ErMnBe4 [Pbam] | ML-r²SCAN | bulk modulus B 96 GPa
CrCo2Ni2H5 [I4/m] | ML-GGA-PBEsol | bulk modulus B 217 GPa